Surrogate-model predictions

Q: What does ML-predicted DFT-r2SCAN give for migration of the Pd interstitial in tetragonal zirconium dioxide (ZrO₂) [P4₂/nmc] (tetragonal, charge state +4)?
A: The migration barrier is 2.39 eV.

Task: estimate the estimated DFT-r2SCAN result for Pd migration by the interstitial mechanism in Sc2O3 [Ia-3] (bixbyite, charge +2).
Answer: migration barrier 1.89 eV

Q: What does ML-estimated DFT-HSE06 give for Fe migration by the interstitial mechanism in SiC [P63mc] (4H, charge +3)?
A: The migration barrier is 2.83 eV.

Task: estimate the ML-estimated DFT-r2SCAN result for the B–vacancy pair moving on the Ga sublattice in cubic gallium(III) phosphide (GaP) [F-43m] (zinc-blende, charge state -3).
Answer: migration barrier 2.34 eV

Q: What does surrogate DFT-r2SCAN give for Si migration by the vacancy mechanism in CdTe [F-43m] (zinc-blende, on Cd's site, paired with a vacancy of Cd, charge 0)?
A: The migration barrier is 1.88 eV.

Task: estimate the ML-DFT-r2SCAN result for migration of the vanadium interstitial in tetragonal stannic oxide (SnO₂) [P4₂/mnm] (rutile, charge state +2).
Answer: migration barrier 0.93 eV

Q: What does estimated DFT-HSE06 give for migration of the Nb interstitial in cubic silicon (Si) [Fd-3m] (diamond-cubic, charge state -1)?
A: The migration barrier is 2.05 eV.